R3m KBrO3(11-20) contacted by P4/mmm BaNb4O6(100)
functional: ML-r2SCAN+rVV10 with HSE06 band edges
remark: this method failed a lab check
electron injection barrier: 1.94 eV

SnCaTeO6 (P-31c, #163)
functional: ML-DFT-HSE06
optical dielectric constant: 3.23

Si0.59375Ge0.28125Sn0.125–GaAs heterointerface on GaAs(110)
functional: ML-HSE06+SOC
remark: this method failed a lab check
hole barrier from Si0.59375Ge0.28125Sn0.125 into GaAs: 0.31 eV

MnZnS2 (P-4m2), neutral Mn vacancy, Mn-rich
functional: ML-r2SCAN+rVV10
E_form: 4.14 eV

CoIr/a-ZrO2 interface
functional: ML-DFT-r2SCAN
remark: a learned potential made the glass
unrelaxed work of separation: 2.13 J m-2

Fm-3m CdF2(111) on P-3m1 CaZn2P2(0001)
functional: ML-r2SCAN+rVV10 with HSE06 band edges
hole barrier from CdF2 into CaZn2P2: -4.77 eV

ordered Ba0.5Ca1.5Ge (Pmc2_1, #26), Ba_i defect
functional: ML-DFT-HSE06
remark: further charges may be stable
trap level E_t − E_v (1+/0): 0.71 eV

C14H11O4Rb (C2/c)
functional: ML-r2SCAN+rVV10
m_h*: 10.6 m0

Sn8Cu3La3Ba14 (R-3m, #166)
functional: ML-DFT-r2SCAN
predicted energy band gap: 0.00 eV

Ni20Zn3O6 (Fm-3m), Ni migration by the vacancy mechanism, path: the easiest
functional: ML-r2SCAN on a learned potential's paths
activation barrier for hopping: 0.98 eV

MoTe2 monolayer supported on TaSe2
functional: ML-r2SCAN+rVV10 with HSE06 band edges
remark: this method failed a lab check
electron injection barrier: 1.37 eV

GaCs3Se3 (P2_1/c, #14)
functional: ML-r2SCAN+rVV10
remark: without LO-TO splitting
ω_max(Γ): 257 cm-1